Throughout this document, values are a machine-learned model's estimates of what the named functional would produce, not calculations or measurements. Some random noise has been added.

The segregation energy (energy change on moving the dopant from inside the semiconductor to its most stable interface site) obtained with ML-estimated DFT (r2SCAN) for the Si_Ge substitutional defect at the interface that Ge (110) forms with V3Ge (remark: an idealized interface) is -0.4 eV.
Evaluating the binding energy of the complex (positive means attraction) for neutral defects for a complex of interstitial boron and indium on the boron site in cubic AsB with ML-estimated hybrid DFT (HSE06) gives 0.7 eV.
The E$_b$ (> 0 is attractive) for neutral defects obtained with ML-estimated hybrid DFT (HSE06) for Si replacing O paired with a Zr self-interstitial in baddeleyite (ZrO$_2$) is about 2.1 eV.
For the interface segregation energy (referenced to the dopant inside the semiconductor, negative if the best interface site attracts it) for Al on a host lattice site where a-Ta0.8Zr0.2O2.4 meets SiGe3 (001) (remark: an idealized interface; a learned potential made the glass), the ML-estimated DFT (r2SCAN) value is -1.2 eV.
According to ML-estimated r2SCAN+rVV10, the impurity-modified work of separation for Ag (111)/TeO2 (101) with 4.6e14 atoms/cm² of C between film and substrate (remark: this method failed a lab check: a work of adhesion's change between two substrates) equals about 0.6 J m-2.
According to ML-estimated DFT (r2SCAN), the relaxed adhesion energy (work per area to split the interface, minimized over which surface keeps the impurity) for the W (110)/YAlO3 (010) junction incorporating 2.7e14 N atoms per square centimetre (remark: not checked against measurements) equals about 2.1 J m-2.
Evaluating the pairing energy (isolated defects minus complex) for neutral defects for the Mo-S pair (Mo(i)–S(i)) in wurtzite BeO with ML-estimated hybrid DFT (HSE06) gives 4.32 eV.
The predicted binding energy (positive if they attract) (between neutral defects) for P on O's site next to interstitial Pd in Cu2O (Pn-3m), using ML-estimated hybrid DFT (HSE06), is 2.22 eV.
[ML-estimated hybrid DFT (HSE06)] The binding energy of the complex (neutral pair from neutral constituents, energy released on pairing) for Fe on Ge's site next to interstitial Nb in zinc-blende SiGe (F-43m, an ordered alloy) is 2.0 eV.
ML-estimated DFT (r2SCAN) | an interstitial Co atom at the interface that Si (111) forms with Lu3Si5 (remark: an idealized interface) | segregation energy (minimum dopant energy over interface sites minus its energy within the semiconductor) | -1.5 eV
